Estimated by a model fitted to DFT

{"formula": "2H-MoS2", "case": "nearest-neighbor pair of a sulfur vacancy and a Sr_Mo substitution", "xc": "estimated HSE06", "energy released by the reaction Sr_Mo(-2) + v_S(0) → Sr_Mo–v_S(-2) [eV]": 0.92}
{"formula": "o-HfO2", "sg": "Pca21", "case": "complex of C substituting for Hf and Si on the Hf site", "xc": "ML-predicted HSE06", "binding energy (positive if they attract) (C_Hf(+3) + Si_Hf(+1) → C_Hf–Si_Hf(+4)) [eV]": 0.95}
{"formula": "BAs", "sg": "F-43m", "case": "O interstitial in the -2 charge state, zinc-blende", "xc": "estimated HSE06", "migration barrier [eV]": 1.79}
{"formula": "Cu2O", "sg": "Pn-3m", "case": "diffusing As interstitials in the -1 charge state, cuprite", "xc": "estimated HSE06", "energy barrier for diffusion (excluding formation) [eV]": 0.68}
{"formula": "β-Si3N4", "case": "As atom occupying a Si site paired with Zr in place of one Si atom", "xc": "surrogate HSE06", "energy released by the reaction As_Si(-1) + Zr_Si(-2) → As_Si–Zr_Si(-3) [eV]": 0.41}
{"formula": "α-Al2O3", "case": "complex of potassium at an aluminum site and substitutional zirconium on the aluminum sublattice", "xc": "surrogate HSE06", "binding energy of the complex formed via K_Al(-2) + Zr_Al(-1) → K_Al–Zr_Al(-3) [eV]": -0.26}
{"formula": "alpha-quartz SiO2", "sg": "P3221", "case": "Ge on Si's site next to P on Si's site", "xc": "ML-predicted HSE06", "complex binding energy, Ge_Si(0) + P_Si(+1) → Ge_Si–P_Si(+1) [eV]": 0.09}
{"formula": "monoclinic ZrO2", "case": "B_Zr-V_Zr pair", "xc": "ML-estimated HSE06", "binding energy in the neutral charge state [eV]": 1.16}
{"formula": "diamond", "case": "Si_C-Sn_C complex", "xc": "ML-HSE06", "complex binding energy for total charge +2 [eV]": -1.79}
{"formula": "rutile TiO2", "case": "Ga on Ti's site next to interstitial Cu", "xc": "surrogate HSE06", "binding energy at E_F = the host's own trapped hole's level [eV]": 0.36}
{"formula": "zinc-blende InP", "sg": "F-43m", "case": "Ga on P's site next to Zr on In's site", "xc": "ML-HSE06", "remark": "shallow levels aren't counted", "thermodynamic 0/-1 level above the valence band [eV]": 0.8}
{"formula": "cubic ZnTe", "case": "1NN complex of N at a site normally held by Te with one Se atom in place of a host Te atom", "xc": "surrogate HSE06", "energy released by the reaction N_Te(-1) + Se_Te(0) → N_Te–Se_Te(-1) [eV]": 0.05}
{"formula": "h-BN", "case": "nearest-neighbor pair of a Ni_i interstitial and substitutional Si on the B sublattice", "xc": "estimated HSE06", "binding energy (positive if they attract) (Si_B(-1) + Ni_i(0) → Si_B–Ni_i(-1)) [eV]": 1.44}
{"formula": "hexagonal GaN", "case": "Y on Ga's site next to interstitial H", "xc": "surrogate HSE06", "pair binding energy for a Fermi level at the valence band's top [eV]": 0.54}
{"formula": "rutile SnO2", "case": "nearest-neighbor pair of a Fe atom at an interstitial site and La substituting for Sn", "xc": "ML-estimated HSE06", "fixed-charge binding energy for La_Sn(-1) + Fe_i(+2) → La_Sn–Fe_i(+1) [eV]": 1.29}
{"formula": "rhombohedral LaAlO3", "case": "single Sr atom replacing La and the Be_La substitutional defect side by side", "xc": "ML-estimated HSE06", "pair binding energy (Be_La(-1) + Sr_La(-1) → Be_La–Sr_La(-2)) [eV]": 0.02}